A fitted model's guesses for materials that may not exist

Task: estimate the ML-r²SCAN result for a neutral potassium vacancy (VK) in In4Pt3K (P4/mmm, tetragonal).
Answer: vacancy-induced change in total magnetic moment 0.00 μ_B

Q: What does ML-r²SCAN give for a neutral iron vacancy (VFe) in Pt18Fe15Mg2Y (R-3m, rhombohedral)?
A: The vacancy-induced change in total magnetic moment is -2.99 μ_B.

Task: estimate the ML-r²SCAN result for a neutral lanthanum vacancy (Vac_La) in V5RhLa3 (P-6m2, hexagonal).
Answer: vacancy-induced change in total magnetic moment 0.18 μ_B

Q: What does ML-r²SCAN give for a neutral selenium vacancy (VSe) in W3Ti3MgSe8 (P-1, triclinic)?
A: The vacancy-induced change in total magnetic moment is 0.01 μ_B.

Q: What does ML-PBEsol give for a neutral nitrogen vacancy (VN) in Ti2NTe2 (I4/mmm, tetragonal)?
A: The vacancy-induced change in total magnetic moment is 0.00 μ_B.

Q: What does ML-r²SCAN give for a neutral magnesium vacancy (VMg) in Sn2PtMg (Cmcm, orthorhombic)?
A: The vacancy-induced change in total magnetic moment is 0.00 μ_B.

Q: What does ML-r2SCAN+rVV10 give for a neutral tellurium vacancy (VTe) in Ba4GeTe2 (Cc, monoclinic)?
A: The vacancy-induced change in total magnetic moment is 0.00 μ_B.

Q: What does ML-r²SCAN give for a neutral tellurium vacancy (VTe) in Pt3Te (Cmcm, orthorhombic)?
A: The vacancy-induced change in total magnetic moment is 0.00 μ_B.

Q: What does ML-r²SCAN give for a neutral oxygen vacancy (VO) in calcium orthogermanate (Fd-3m, cubic)?
A: The vacancy-induced change in total magnetic moment is 0.00 μ_B.

Task: estimate the ML-r²SCAN result for a neutral oxygen vacancy (VO) in Si5Sb6O25 (P1, triclinic).
Answer: vacancy-induced change in total magnetic moment 0.00 μ_B

Task: estimate the ML-r²SCAN result for a neutral oxygen vacancy (VO) in ThHfSrO5 (C2/c, monoclinic).
Answer: vacancy-induced change in total magnetic moment 0.00 μ_B

Task: estimate the ML-r²SCAN result for a neutral lithium vacancy (VLi) in LiLaS3 (P21, monoclinic).
Answer: vacancy-induced change in total magnetic moment 0.27 μ_B

Task: estimate the ML-r2SCAN+rVV10 result for a neutral lithium vacancy (VLi) in ZnCuLiSiTe4 (I-4, tetragonal).
Answer: vacancy-induced change in total magnetic moment 0.02 μ_B

Task: estimate the ML-r²SCAN result for a neutral nickel vacancy (VNi) in In3Ni2Ta4 (Imm2, orthorhombic).
Answer: vacancy-induced change in total magnetic moment 0.00 μ_B

Q: What does ML-r²SCAN give for a neutral oxygen vacancy (VO) in magnesium metatitanate (Pnma, orthorhombic)?
A: The vacancy-induced change in total magnetic moment is 0.00 μ_B.

Q: What does ML-r²SCAN give for a neutral O vacancy in Ca2PbO4 (Pbam)?
A: The vacancy-induced change in total magnetic moment is 0.00 μ_B.